ML-r2SCAN predicts that La3HfN2 [No. 141] has a formation enthalpy of -1.08 eV per atom.
ML-r2SCAN+U predicts that Y3FeGa2O9 [No. 164] has a formation enthalpy of -2.95 eV per atom.